# Neural-network predictions for possibly hypothetical materials (not calculations)

Zn₂WP₁₂ (201̄) surface [C2/c, no. 15] by ML-r²SCAN -> work function Φ 5.02 eV
Zn₂PtW₄ (001) surface [Cmmm, no. 65] by ML-r²SCAN -> work function Φ 4.51 eV
MgAlC [R-3m], (01-111) surface by ML-r²SCAN -> work function Φ 3.51 eV
TlZnSm (202̄3) surface [P6₃/mmc, no. 194] by ML-r²SCAN -> work function Φ 3.62 eV